# ML estimates (not simulated directly)

Formula, Symmetry, Theory, Plasmonic FOM (−Re ε/Im ε) at 633 nm
BaCr3Zn2, "P6/mmm, no. 191", ML-DFT (r2SCAN), 0.1
GaNbO2, "P-1, no. 2", ML-DFT (r2SCAN), 0.1
BRhPdPt2, P4/nmm, ML-DFT (r2SCAN), 0.7
Ba3Ni2Zn9, "Immm, no. 71", ML-DFT (r2SCAN), 0.4
Sr10Al6Cd20Ru5Au9, "P-4m2, no. 115", ML-DFT (r2SCAN), 0.4
CaPt2Ge, "Cmcm, no. 63", ML-DFT (r2SCAN), 0.1
YbCu4Ag, F-43m, ML-DFT (r2SCAN), 0.4
La8Al3ZnSi4, "P4/mmm, no. 123", ML-DFT (r2SCAN), 0.0
TaCo4Li2, "Cmmm, no. 65", ML-DFT (r2SCAN), 0.1
NiWCuAl, "F-43m, no. 216", ML-DFT (r2SCAN), 0.1
MnInAl2, P42/mnm, ML-DFT (r2SCAN), 0.0
RuRh2Zn, "P4/mmm, no. 123", ML-DFT (r2SCAN), 0.5
CaPd2GeZn, "P4/nmm, no. 129", ML-DFT (r2SCAN), 1.2
Pd3Sb, "Pmmn, no. 59", ML-DFT (r2SCAN), 0.3
La2In3Al, Cm, ML-DFT (r2SCAN), 0.0
Y3Pt2Ru, "Cmmm, no. 65", ML-DFT (r2SCAN), 0.5
LaGeSb2, "P4/nmm, no. 129", ML-DFT (r2SCAN), 0.0
Y12In3Ga, "P4/mmm, no. 123", ML-DFT (r2SCAN), 0.5
K3RbSn2Au3O, P1, ML-r2SCAN+rVV10, 0.1
Sr4Ni5Pd4Rh2O3, "C2/m, no. 12", ML-DFT (r2SCAN), 0.1
ZrWC2, Pm, ML-DFT (r2SCAN), 0.0
GaSiGe, "P4/nmm, no. 129", ML-r2SCAN+rVV10, 0.1
BaRhSb, "P1, no. 1", ML-DFT (r2SCAN), 0.0
HoIn4Ge3, "Immm, no. 71", ML-DFT (r2SCAN), 0.6